Properties predicted by machine learning for materials that may not exist:

formula & symmetry & system & method & remark & result \\
\hline
AlP (aluminum phosphide) & P6$_3$mc & O dopant on a P site ($\mathrm{O_{P}}$) & ML-HSE & further charges may be stable & transition level above valence band (+1/0) 1.58 eV \\
IrO(OH) & Pmn21 & (120) surface & ML-RPBE & - & adsorption energy of CH3 by RPBE 0.12 eV \\
NaLiSiB$_3$ & R$\bar{3}$m & - & ML-r²SCAN & without LO-TO splitting & top optical phonon 1128 cm-1 \\
Cd$_{11}$HgTe$_4$Se$_6$S$_2$ & P$\bar{4}$3m & - & ML-r2SCAN and r2SCAN+rVV10 & - & static permittivity 11.4 \\